Note: every value here is a machine-learned estimate of the named method's result; none was calculated or measured. Some random noise has been added.

Entry for a film of Sn(100) on W-ended WC(0001) (tungsten carbide structure) with N impurities at 1.1e15 cm⁻² at the interface (remark: not checked against measurements): ML-predicted r2SCAN work of separation (relaxed, with the impurity staying on whichever surface gives the lower energy) = about 1.2 J/m2.
With ML-predicted r2SCAN+rVV10, the relaxed work of separation for the Ni(111)/Hf-ended orthorhombic perovskite-type SrHfO3(101) boundary decorated with S at 1/2 monolayer coverage (remark: this method failed a lab check: a work of adhesion's change between two substrates) is 0.4 J/m².
The ML-predicted r2SCAN prediction for the relaxed film-substrate work of separation of a layer of Nb(110) on a substrate of delafossite-type PtCoO2(01-12) with B at 2.9 atoms per nm² sandwiched between them (remark: not checked against measurements) is 3.48 J/m².
In the ML-predicted r2SCAN+rVV10 description of Al(111) bonded to rock salt-type LiF(001) with B at a coverage of 2/3 ML in between (remark: this method failed a lab check: a work of adhesion's change between two substrates), the relaxed work of separation is 0.39 J/m².
Modelling Au(001) deposited over O impurities at 1.4e15 cm⁻² on WO3(001) (monoclinic tungsten trioxide structure) (remark: not checked against measurements) with ML-predicted r2SCAN, one finds that the interfacial work of separation is about 0.0 J/m².
If ML-predicted r2SCAN+rVV10 is used for Be(0001) bonded to B-ended aluminium diboride-type TaB2(0001) with S at a dose of 1.2e15 cm^-2 in between (remark: this method has passed no lab check, and failed one on pairs that react), the resulting relaxed work of adhesion is 1.16 J/m2.
For reference, the ML-predicted r2SCAN work of adhesion (energy per area to part the interface into relaxed surfaces, leaving the impurity where the energy is lower) for the Au(001)-on-Ru-ended caesium chloride-type RuSi(111) interface carrying Si at a coverage of 0.82 ML (remark: not checked against measurements) is 1.68 J/m².
